ML estimates for real and hypothetical materials.

Crystal & Space group & System & Method & Frequency at 90% cumulative lattice thermal conductivity [cm^-1] \\
\hline
LiAgTe & F-43m, #216 & at 300 K & ML-r2SCAN+rVV10 & 74 \\
Ca3Zr2GeN6 & C2/m & at 300 K & ML-r2SCAN meta-GGA & 295 \\
AgMnSi2O6 & C2/c, #15 & at 300 K & ML-r2SCAN+U & 368 \\
ErOCl & Pmmn, #59 & at 300 K & ML-r2SCAN+rVV10 & 306 \\
PtSi2O6 & R3, #146 & at 300 K & ML-r2SCAN meta-GGA & 146 \\
Hf2Se3S & P-3m1, #164 & at 300 K & ML-r2SCAN+rVV10 & 94 \\
neodymium sesquisulfide & P21/m, #11 & at 300 K & ML-r2SCAN meta-GGA & 110 \\
MgCeTeO6 & P-4m2, #115 & at 300 K & ML-r2SCAN+U & 188 \\
InTi3F15 & R-3c, #167 & at 300 K & ML-r2SCAN meta-GGA & 345 \\
CuAsPSe3S3 & C2/c, #15 & at 300 K & ML-r2SCAN meta-GGA & 95 \\
Bi4Ta2O11 & P-1, #2 & at 300 K & ML-r2SCAN meta-GGA & 286 \\
In12Ga8Sb5As15 & P-43m, #215 & at 300 K & ML-r2SCAN+rVV10 & 78 \\
BaRa6SrHf8O24 & P3m1, #156 & at 300 K & ML-r2SCAN meta-GGA & 267 \\
CH7N3O4S & P21/c, #14 & at 300 K & ML-r2SCAN+rVV10 & 153 \\
Ag3NbSe3O & P2, #3 & at 300 K & ML-r2SCAN+rVV10 & 77 \\
Mn7FeCu8S8O8 & P2221, #17 & at 300 K & ML-r2SCAN+U & 135 \\